Neural-network predictions for known or invented materials:

Pu₄ThTeO₁₂ (Cc), for T = 300 K by ML-DFT-r2SCAN => monoisotopic lattice thermal conductivity 2.62 W/(m·K)
Pb(111)/CaSnO₃(001) stack by ML-r2SCAN+rVV10 (remark: this method failed a lab check) => interfacial work of separation 0.73 J m⁻²
Mg₂PtIrO₈ (Cmmm) by ML-DFT-HSE06 => predicted band gap E_g 0.35 eV
BaZnTe₂O₇ (Ama2), P(O) by ML-DD-RSH-CAM (remark: further charges may be stable) => trap level E_t − E_v (0/-) 3.53 eV